Properties predicted by machine learning for known or invented materials (not simulated directly):

* titanium aluminide (101) bonded to orthorhombic perovskite-type lanthanum indate (001): ML-r²SCAN+rVV10 (remark: this method failed a lab check) reversible work per unit area to separate the interface into two free surfaces 2.79 J/m^2
* beryllium(0001) bonded to orthorhombic perovskite-type calcium zirconate (001): ML-r²SCAN+rVV10 (remark: this method failed a lab check) reversible work per unit area to separate the interface into two free surfaces 1.41 J/m^2
* Ba(110) on Pt2Si(100) (ThH2 structure): ML-r²SCAN+rVV10 (remark: this method failed a lab check) reversible work per unit area to separate the interface into two free surfaces 2.52 J/m^2
* chromium(110) bonded to MgB-terminated aluminium diboride-type magnesium diboride (10−14): ML-r²SCAN+rVV10 (remark: this method failed a lab check) reversible work per unit area to separate the interface into two free surfaces 3.13 J/m^2
* nickel(001) bonded to rock salt-type hafnium nitride (001): ML-r²SCAN+rVV10 (remark: this method failed a lab check) reversible work per unit area to separate the interface into two free surfaces 3.73 J/m^2
* Pt3Sn(111) on ZnTiO3(0001) (ilmenite structure): ML-r²SCAN+rVV10 (remark: this method failed a lab check) reversible work per unit area to separate the interface into two free surfaces 1.19 J/m^2
* copper(111) bonded to fluorite-type ceria(110): ML-r²SCAN+rVV10 (remark: this method failed a lab check) reversible work per unit area to separate the interface into two free surfaces 1.22 J/m^2
* TiAl(101) on Mo-ended MoB2(0001) (rhombohedral MoB2 structure): ML-r²SCAN+rVV10 (remark: this method failed a lab check) reversible work per unit area to separate the interface into two free surfaces 4.61 J/m^2
* Fe(110) on CeO2(110) (fluorite structure): ML-r²SCAN+rVV10 (remark: this method failed a lab check) reversible work per unit area to separate the interface into two free surfaces 2.17 J/m^2
* Cu(001) on Li3PO4(010) (lithiophosphate structure): ML-r²SCAN+rVV10 (remark: this method failed a lab check) reversible work per unit area to separate the interface into two free surfaces 0.60 J/m^2
* chromium(110) bonded to rutile-type iridium oxide (101): ML-r²SCAN+rVV10 (remark: this method failed a lab check) reversible work per unit area to separate the interface into two free surfaces 4.45 J/m^2
* bismuth(0001) bonded to Pt-terminated delafossite-type PtCoO2(0001): ML-r²SCAN+rVV10 (remark: this method failed a lab check) reversible work per unit area to separate the interface into two free surfaces 2.80 J/m^2